Machine-learning estimates, not calculations

We ran surrogate r²SCAN+rVV10 on Im-3m W(110) on R-3 Pd20Te7(11-20) and found that its ideal work of separation is 4.09 J m-2.

When the Cu (100)/Al (111) interface is calculated with surrogate r²SCAN+rVV10, the ideal work of separation is 3.2 J m-2.

We ran surrogate r²SCAN+rVV10 on the Re (0001)–Al-terminated Nb2AlC (0001) interface (remark: this method has passed no lab check, and failed one on pairs that react) and found that its ideal work of separation is 4.44 J m-2.

We ran surrogate r²SCAN+rVV10 on the NiGe (001)/TiSi (110) interface and found that its ideal work of separation is 2.59 J m-2.

We ran surrogate r²SCAN+rVV10 on the Y5Ge3 (10-10)/BPO4 (100) interface (remark: this method failed a lab check: work of separation) and found that its ideal work of separation is 1.35 J m-2.

When Fm-3m CoSi2(110) on C2/c Pd5B2(100) is calculated with surrogate r²SCAN+rVV10, the ideal work of separation is 3.34 J m-2.

We ran surrogate r²SCAN+rVV10 on the SnO2 (100)/MgMoN2 (10-10) interface and found that its ideal work of separation is 1.57 J m-2.

When the ZrSi (010)/ZrNi3 (0001) interface is calculated with surrogate r²SCAN+rVV10, the ideal work of separation is 3.63 J m-2.

When the Ta3B2 (111)/PtS (101) interface is calculated with surrogate r²SCAN+rVV10 (remark: this method failed a lab check: work of separation), the ideal work of separation is 3.36 J m-2.

We ran surrogate r²SCAN+rVV10 on the BaSe (100)/Na2Se (110) interface and found that its ideal work of separation is 0.64 J m-2.

We ran surrogate r²SCAN+rVV10 on R-3m Bi3Se4(0001) on Pnna GeAsSe(001) (remark: this method failed a lab check: work of separation) and found that its ideal work of separation is 0.26 J m-2.

We ran surrogate r²SCAN+rVV10 on the ScAl3 (100)/IrSi (101) interface and found that its ideal work of separation is 3.11 J m-2.

When the AgScO2 (01-12)/SnSe2 (0001) interface is calculated with surrogate r²SCAN+rVV10, the ideal work of separation is 0.46 J m-2.

We ran surrogate r²SCAN+rVV10 on the RuAs2 (010)/FeAs2 (001) interface and found that its ideal work of separation is 2.28 J m-2.

We ran surrogate r²SCAN+rVV10 on the MgBr2 (0001)/BeO2H2 (001) interface and found that its ideal work of separation is 0.18 J m-2.

We ran surrogate r²SCAN+rVV10 on the NbRh3 (110)/GaAs (110) interface (remark: this method failed a lab check: work of separation) and found that its ideal work of separation is 3.25 J m-2.